A fitted model's guesses for real and hypothetical materials (not first-principles results):

formula; space group; system; method; remark; result
MnAg; P4/nmm; neutral silver vacancy (V_Ag), μ_Ag at the Ag-rich limit; ML-r2SCAN; -; unrelaxed defect formation energy 0.85 eV
ordered LaAs₀.₈₇₅P₀.₁₂₅; F4̄3m; arsenic-site carbon (C_As), in the growth environment that most promotes this defect; ML-r2SCAN+rVV10 with HSE06 band edges; further charges may be stable; formation energy in the 0 charge state with the Fermi level at the valence band maximum 2.18 eV
AgCu4Ga; Pm; -; ML-r2SCAN; -; ε2^inter(1.25 eV) 20.5
Ga₂AsPO₇; P321; -; ML-r2SCAN shifted to the HSE06 gap; -; predicted absorption onset relative to the band gap 0.351 eV
La₄NiCu₃; P3₁21; -; ML-r2SCAN; -; unscreened Drude plasma frequency ħω_p 2.45 eV
Cu3Ag3Sb2As4S12; R-3m; -; ML-r2SCAN; -; vibrational Helmholtz free energy at 200 K 4.4 meV atom⁻¹
Y3Sc3RhLa2; I-4; -; ML-r2SCAN; -; inverse volume compressibility 43 GPa
Ba₂C₁₂HF; P3m1; -; ML-r2SCAN; -; formation energy with SOC -0.52 eV/atom
Ru₂Pt₈Zn; C2/m; -; ML-r2SCAN; -; resistivity scaling figure of merit ρλ for the best axis 10.4 ×10⁻¹⁶ Ω m²
Sc₂Zn₃Mn; P4/mmm; -; ML-r2SCAN; -; vl 5.16 km/s
LiSr₃PaN₄; Pnna; -; ML-r2SCAN; -; cohesive energy per atom 4.75 eV/atom
W8C5; R-3m; -; ML-r2SCAN; -; ε2^inter(1.25 eV) 35.4